# Neural-network predictions (not calculations)

compound; space group; system; functional; remark; result
monolayer MoSi2N4 on Pd(111); -; -; ML-r2SCAN+rVV10; -; W_ad (unrelaxed) 0.61 J m⁻²
orthorhombic RaAu2SiS4; I222; -; ML-r2SCAN meta-GGA; -; isotope-pure κ_ph at T = 300 K, averaged over directions (BTE, r2SCAN) 1.37 W/(m K)
orthorhombic CuCo2GaTe4; Pmn2_1; -; ML-HSE06 with spin-orbit coupling; -; estimated band gap 1.08 eV
Ta(100) [Im-3m]/Na3Sb(10-11) [P6_3/mmc]; -; -; ML-r2SCAN+rVV10; this method failed a lab check; ideal work of separation 1.11 J m⁻²
monoclinic magnesium titanate (MgTiO3); P2_1/m; -; ML-r2SCAN meta-GGA; -; static dielectric constant ε_0 10.0
DyBi2O4F; P4/mmm; (001) surface, from the bulk band edges; ML-HSE06 hybrid DFT; 4f levels left out; ionization potential (IP) 6.68 eV
orthorhombic BaSr2SiS5; Immm; -; ML-HSE06 hybrid DFT; -; ion-clamped dielectric constant 4.50
cubic scandium (Sc); Im-3m; dilute Cr solute; ML-r2SCAN meta-GGA; -; heat of solution ΔH_sol from the pure element 0.51 eV
amorphous SiO2–HfO2 dielectric stack whose cerium oxide interlayer contains 3.6×10¹⁴ cations per square centimetre; -; -; ML-r2SCAN meta-GGA; "a learned potential made the glass; this method failed a lab check; the HfO2 is largely crystalline"; V_t shift -0.486 V
a-C50Nb36N14 (ρ = 2.903 g/cm³); -; -; ML-r2SCAN+rVV10; a learned potential made the glass; per-atom formation energy -0.04 eV atom⁻¹
Cu3SbS4; I-42m; at 300 K; ML-r2SCAN meta-GGA; -; κ_lat without phonon-isotope scattering 6.0 W/(m K)
orthorhombic TaTcB4; Imm2; -; ML-r2SCAN meta-GGA; -; G-modulus 223 GPa
(0001)-oriented rhombohedral K3Y3PaS8 surface; R-3m; -; ML-r2SCAN+rVV10; -; ionization potential (IP) 1.26 eV
a-SiO2-Al2O3-TiO2 (molar ratio 62.4:17.6:20); -; -; ML-r2SCAN+rVV10; a learned potential made the glass; modulus of elasticity in tension 80 GPa
single-layer GaS on a VSe2 electrode; -; -; ML-r2SCAN+rVV10; -; W_ad (unrelaxed) 0.26 J m⁻²
amorphous Hf0.8Nb0.2O2.1 on InAs; -; -; ML-r2SCAN with hybrid band edges; "a learned potential made the glass; this method failed a lab check"; conduction-band offset (Hf0.8Nb0.2O2.1 minus InAs) 2.78 eV
BaLi2PdS4; C2221; (010) surface, from the bulk band edges; ML-r2SCAN meta-GGA; -; ionization potential (IP) 4.75 eV
triclinic Cu16Al15WSe24S8; P1; -; ML-r2SCAN meta-GGA; -; G-modulus 31.3 GPa
junction between In0.3125Ga0.6875P and Al0.375Ga0.625As0.625P0.375 grown on GaAs(110); -; -; ML-HSE06 with spin–orbit coupling; this method failed a lab check; valence-band offset (In0.3125Ga0.6875P minus Al0.375Ga0.625As0.625P0.375) -0.10 eV
monoclinic AgZn4Ga; C2/m; -; ML-r2SCAN meta-GGA; -; E_form 0.06 eV atom⁻¹
bilayer Na2Sn(OH)6; -; -; ML-r2SCAN+rVV10; this method failed a lab check; W_sep 0.434 J m⁻²
Fm-3m MgS(100) on F-43m AlP(100); -; -; ML-r2SCAN+rVV10 with HSE06 band edges; -; valence-band offset (MgS minus AlP) -1.37 eV
(10-14)-oriented rhombohedral SrCu2Ga surface; R-3m; -; ML-r2SCAN meta-GGA; -; electron work function 3.14 eV
Mn2Pd4Cu3; C2/m; -; ML-r2SCAN meta-GGA; -; G-modulus 58 GPa